Machine-learning estimates for known or invented materials:

* CaAgRhF6 (P-42m, #111): ML-DFT-r2SCAN high-frequency dielectric constant 2.8
* Rb2NaTbBr6 (Fm-3m): ML-DFT-HSE06 high-frequency dielectric constant 2.9
* BaCo4B6I2O20 (P-1, #2): ML-r²SCAN+U and HSE06 high-frequency dielectric constant 3.5
* Co(BF4)F (C2/c, #15): ML-r²SCAN+U and HSE06 high-frequency dielectric constant 1.9
* RbNaB2Cl8 (R-3m, #166): ML-DFT-r2SCAN clamped-ion permittivity ε∞ computed with the r2SCAN functional 2.4
* Li5SbO5 (C2/m, #12): ML-DFT-r2SCAN clamped-ion permittivity ε∞ computed with the r2SCAN functional 3.1
* RbMg2(BO3)Cl2 (R32, #155): ML-DFT-HSE06 high-frequency dielectric constant 2.2
* Mg3GeO5 (P2_1, #4): ML-r²SCANh high-frequency dielectric constant 2.9